monoclinic Ca$_{4}$Ta$_{4}$O$_{13}$(O$_{2}$) (space group Cm, monoclinic) by ML-r2SCAN+rVV10 => shear modulus 67 GPa
P21/c Ba2Bi2O5(100) on P3121 GaPO4(0001) by ML-r2SCAN+rVV10 with HSE06 band edges => valence offset (film less substrate) 2.67 eV
monoclinic Ti$_{8}$N$_{7}$ (space group C2/m, monoclinic) by ML-DFT-r2SCAN => plasma energy in r2SCAN 3.56 eV
Cmce LaOS(201)/P6$_{3}$mc GaN(0001)B interface, lattice match 3 by ML-r2SCAN+rVV10 with HSE06 band edges => valence offset (film less substrate) 1.40 eV